Estimates for ideal, clean interfaces

Q: What does ML-predicted r2SCAN+rVV10 give for a magnesium diboride (10-10)/niobium arsenide (101) junction?
A: The work per unit area to separate the interface into two free surfaces is 3.35 J/m2.

Q: What does ML-predicted r2SCAN+rVV10 give for a NbPd3(101)/tetragonal molybdenum dioxide (100) junction?
A: The work per unit area to separate the interface into two free surfaces is 2.98 J/m2.

Q: What does ML-predicted r2SCAN+rVV10 give for a lithium(110)/TiIr3(110) junction?
A: The work per unit area to separate the interface into two free surfaces is 3.38 J/m2.

Task: estimate the ML-predicted r2SCAN+rVV10 result for Cmcm ScGe(111) on P63/mmc WSe2(0001) (remark: this method failed a lab check: work of separation).
Answer: work per unit area to separate the interface into two free surfaces 0.39 J/m2